interface of InAlP (In content 68.75%) with GaAsP (P content 25%) (substrate: GaSb(001)) / ML-HSE06 + SOC (remark: this method failed a lab check) / electron barrier from the first layer into the second -0.5 eV
interface of GaAsP (P content 6.25%) with SiGe (Ge content 78.125%) (substrate: GaAs(001)) / ML-HSE06 + SOC (remark: this method failed a lab check) / electron barrier from the first layer into the second 0.0 eV
In0.1875Al0.8125N/In0.125Al0.875N on GaN(0001) / ML-HSE06 + SOC (remark: this method failed a lab check) / electron barrier from the first layer into the second 0.3 eV
interface of ZnO with Mg0.25Cd0.0625Zn0.6875O (substrate: Cd0.1875Zn0.8125O(10−10)) / ML-HSE06 + SOC (remark: this method failed a lab check) / electron barrier from the first layer into the second 0.2 eV
interface of AlAs with AlGaAs (Al content 62.5%) (substrate: Al0.6875Ga0.3125As(110)) / ML-HSE06 + SOC (remark: this method failed a lab check) / electron barrier from the first layer into the second 0.2 eV
In0.0625Ga0.9375As0.8125Sb0.1875/CdSe on InP(001) / ML-HSE06 + SOC (remark: this method failed a lab check) / electron barrier from the first layer into the second -0.3 eV
interface of CdSSe (Se content 62.5%) with AlAsSb (Sb content 43.75%) (substrate: InP(001)) / ML-HSE06 + SOC (remark: this method failed a lab check) / electron barrier from the first layer into the second 1.0 eV
interface of In0.375Ga0.625As0.5625Sb0.4375 with InAlAs (In content 50%) (substrate: GaSb(110)) / ML-HSE06 + SOC (remark: this method failed a lab check) / electron barrier from the first layer into the second 0.1 eV
GaAs0.3125Sb0.6875/GaAs0.8125P0.1875 on In0.25Ga0.75As(001) / ML-HSE06 + SOC (remark: this method failed a lab check) / electron barrier from the first layer into the second -0.2 eV
interface of AlAsSb (Sb content 81.25%) with GaSb (substrate: InAs0.25P0.75(110)) / ML-HSE06 + SOC (remark: this method failed a lab check) / electron barrier from the first layer into the second 0.0 eV
interface of AlAsSb (Sb content 43.75%) with In0.8125Al0.0625Ga0.125As (substrate: InP(001)) / ML-HSE06 + SOC (remark: this method failed a lab check) / electron barrier from the first layer into the second -0.9 eV
In0.6875Al0.25Ga0.0625As/Zn0.0625Cd0.9375Se on InP(110) / ML-HSE06 + SOC (remark: this method failed a lab check) / electron barrier from the first layer into the second -0.2 eV
interface of CdS0.0625Se0.625Te0.3125 with In0.3125Ga0.6875As0.3125Sb0.6875 (substrate: In0.25Al0.75As(001)) / ML-HSE06 + SOC (remark: this method failed a lab check) / electron barrier from the first layer into the second 0.4 eV
In0.1875Ga0.8125P/AlP0.8125Sb0.1875 on GaAs(110) / ML-HSE06 + SOC (remark: this method failed a lab check) / electron barrier from the first layer into the second -0.3 eV
interface of InAlAs (In content 50%) with In0.25Al0.75As0.6875Sb0.3125 (substrate: In0.8125Al0.1875As(001)) / ML-HSE06 + SOC (remark: this method failed a lab check) / electron barrier from the first layer into the second 0.4 eV
interface of In0.875Al0.125As0.125P0.875 with In0.125Al0.75Ga0.125As0.5625Sb0.4375 (substrate: In0.275Al0.725As(110)) / ML-HSE06 + SOC (remark: this method failed a lab check) / electron barrier from the first layer into the second 0.3 eV
interface of ZnCdTe (Zn content 31.25%) with ZnCdTe (Zn content 81.25%) (substrate: ZnSe(001)) / ML-HSE06 + SOC (remark: this method failed a lab check) / electron barrier from the first layer into the second 0.4 eV
interface of InGaAs (In content 87.5%) with InGaAs (In content 31.25%) (substrate: GaAs(001)) / ML-HSE06 + SOC (remark: this method failed a lab check) / electron barrier from the first layer into the second 0.3 eV
interface of GaAsSb (Sb content 50%) with GaAs (substrate: GaAs(110)) / ML-HSE06 + SOC (remark: this method failed a lab check) / electron barrier from the first layer into the second 0.0 eV
In0.0625Al0.9375As/Hg0.125Zn0.875Se on GaAs(001) / ML-HSE06 + SOC (remark: this method failed a lab check) / electron barrier from the first layer into the second -0.4 eV
interface of Hg0.6875Mg0.3125S0.5Se0.5 with GaSb (substrate: AlAs(001)) / ML-HSE06 + SOC (remark: this method failed a lab check) / electron barrier from the first layer into the second 1.0 eV
In0.1875Ga0.8125As0.1875Sb0.8125/In0.3125Ga0.6875As0.3125Sb0.6875 on AlP(001) / ML-HSE06 + SOC (remark: this method failed a lab check) / electron barrier from the first layer into the second -0.1 eV
GaAs0.9375P0.0625/In0.25Al0.375Ga0.375As0.25Sb0.75 on GaSb(001) / ML-HSE06 + SOC (remark: this method failed a lab check) / electron barrier from the first layer into the second 0.8 eV
Si0.875Ge0.125/Si0.78125Ge0.21875 on Si0.25Ge0.75(001) / ML-HSE06 + SOC (remark: this method failed a lab check) / electron barrier from the first layer into the second 0.1 eV
interface of InGaAs (In content 43.75%) with InGaAs (In content 87.5%) (substrate: AlP(001)) / ML-HSE06 + SOC (remark: this method failed a lab check) / electron barrier from the first layer into the second -0.3 eV
MgS0.625Te0.375/Al0.875Ga0.125As0.3125Sb0.6875 on InP(001) / ML-HSE06 + SOC (remark: this method failed a lab check) / electron barrier from the first layer into the second 0.0 eV
interface of MgTe with Hg0.5Mg0.5Se0.4375Te0.5625 (substrate: GaSb(001)) / ML-HSE06 + SOC (remark: this method failed a lab check) / electron barrier from the first layer into the second -1.4 eV
In0.9375Ga0.0625As/In0.75Ga0.25As0.5P0.5 on In0.9375Al0.0625As(001) / ML-HSE06 + SOC (remark: this method failed a lab check) / electron barrier from the first layer into the second 0.3 eV
interface of AlGaAs (Al content 12.5%) with In0.1875Al0.5Ga0.3125As0.375P0.625 (substrate: GaAs(001)) / ML-HSE06 + SOC (remark: this method failed a lab check) / electron barrier from the first layer into the second 0.1 eV
interface of InGaAs (In content 81.25%) with MgSTe (Te content 12.5%) (substrate: GaAs(110)) / ML-HSE06 + SOC (remark: this method failed a lab check) / electron barrier from the first layer into the second 1.0 eV
interface of InAlAs (In content 6.25%) with Al0.875Ga0.125As0.5Sb0.5 (substrate: InAs(001)) / ML-HSE06 + SOC (remark: this method failed a lab check) / electron barrier from the first layer into the second 0.3 eV
interface of AlAsSb (Sb content 93.75%) with InPSb (Sb content 12.5%) (substrate: GaSb(001)) / ML-HSE06 + SOC (remark: this method failed a lab check) / electron barrier from the first layer into the second -1.0 eV